Calculated results with some random noise added

bulk 2H-tungsten disulphide, Fe diffusing interstitially, q=0, unpaired electrons: 2 | approximate r²SCAN | migration barrier in the (0 0 1) plane: 1.05 eV
magnesia, Al diffusing interstitially, q=+1 | approximate r²SCAN | E$_{mig}$ for 3D diffusion: 1.56 eV
polar orthorhombic hafnium dioxide, diffusion of the S$_\text{O}$-V$_\text{O}$ complex, q=+2 | approximate r²SCAN | migration barrier height along [0 0 1]: 1.39 eV
bixbyite yttrium(III) oxide, diffusion of the Ca$_\text{Y}$-V$_\text{Y}$ complex, q=-4 | approximate HSE (remark: The guest and the vacancy have formal charges of one sign, so they may repel, and be kept together only by the definition) | E$_{mig}$ for 3D diffusion: 2.68 eV
BN (space group F-43m), H migration by the interstitial mechanism, zinc-blende, charge +1 | approximate HSE | E$_{mig}$ for 3D diffusion: 1.15 eV
bixbyite scandium(III) oxide, S diffusing interstitially, q=-2 | approximate r²SCAN (remark: In r2SCAN a form with the displaced host atom further from the guest, or the host further rearranged, lies up to 1.1 eV below the lowest compact form) | E$_{mig}$ for 3D diffusion: 1.19 eV
zircon-type ZrSiO$_4$, Ta diffusing interstitially, q=+2, unpaired electrons: 1 | approximate r²SCAN | migration barrier height along [0 0 1]: 0.36 eV
GaN (space group P63mc), La migration by the vacancy mechanism, wurtzite, on Ga's site, paired with a vacancy of Ga, charge -3 | approximate r²SCAN | migration barrier in the (0 0 1) plane: 2.89 eV
β-gallia, Mo diffusing interstitially, q=+2, unpaired electrons: 2 | approximate r²SCAN (remark: In r2SCAN a form with the displaced host atom further from the guest, or the host further rearranged, lies up to 0.3 eV below the lowest compact form) | migration barrier height along [0 1 0]: 1.28 eV
copper, diffusion of the Ti$_\text{Cu}$-V$_\text{Cu}$ complex | approximate r²SCAN | E$_{mig}$ for 3D diffusion: 0.99 eV
GeO2 (space group P42/mnm), F migration by the vacancy mechanism, rutile, on O's site, paired with a vacancy of O, charge +3 | approximate HSE (remark: The guest and the vacancy have formal charges of one sign, so they may repel, and be kept together only by the definition) | migration barrier height along [0 0 1]: 1.59 eV
orthorhombic yttrium trifluoride, C diffusing interstitially, q=+4 | approximate HSE | migration barrier height along [0 1 0]: 2.01 eV
fluorite-type calcium fluoride, P diffusing interstitially, q=+5 | approximate HSE (remark: 7 of the search's elastic bands or relaxations gave no result, which could hide a lower path; In r2SCAN a form with the displaced host atom further from the guest, or the host further rearranged, lies up to 0.1 eV below the lowest compact form; In r2SCAN the search met a form with two or more host atoms on other elements' sites, 2.6 eV under the path's top) | E$_{mig}$ for 3D diffusion: 2.89 eV
gallium antimonide, diffusion of the Ti$_\text{Ga}$-V$_\text{Ga}$ complex, q=-2 | approximate r²SCAN | E$_{mig}$ for 3D diffusion: 1.22 eV
wurtzite beryllia, Cu diffusing interstitially, q=+1 | approximate r²SCAN | migration barrier in the (0 0 1) plane: 0.42 eV
HfSiO4 (space group I41/amd), Pt migration by the interstitial mechanism, zircon-type, charge +2 | approximate HSE | migration barrier height along [0 0 1]: 1.3 eV
ordered ferroelectric Hf$_{0.5}$Zr$_{0.5}$O$_2$, Cu diffusing interstitially, q=+2, unpaired electrons: 1 | approximate HSE | migration barrier height along [1 0 0]: 1.65 eV
aluminum nitride, diffusion of the Zr$_\text{Al}$-V$_\text{Al}$ complex, q=-2 | approximate r²SCAN | E$_{mig}$ for 3D diffusion: 2.99 eV
SiGe (space group F-43m), C migration by the interstitial mechanism, ordered zinc-blende, charge 0 | approximate HSE | E$_{mig}$ for 3D diffusion: 0.61 eV
bulk 2H-tungsten diselenide, Al diffusing interstitially, q=+1 | approximate HSE | migration barrier in the (0 0 1) plane: 1.02 eV
zinc telluride, Ga diffusing interstitially, q=+1 | approximate r²SCAN | E$_{mig}$ for 3D diffusion: 1.8 eV
garnet Y$_3$Al$_5$O$_{12}$, Br diffusing interstitially, q=-1 | approximate HSE (remark: In r2SCAN a form with the displaced host atom further from the guest, or the host further rearranged, lies up to 0.9 eV below the lowest compact form) | E$_{mig}$ for 3D diffusion: 0.95 eV
tetragonal strontium titanium oxide, He diffusing interstitially, q=0 | approximate r²SCAN | E$_{mig}$ for 3D diffusion: 0.7 eV
rutile titania, Cr diffusing interstitially, q=+3, unpaired electrons: 3 | approximate r²SCAN (remark: By the program's test, r2SCAN's top is a crossing of two electronic states, and not a smooth saddle) | migration barrier height along [0 0 1]: 1.37 eV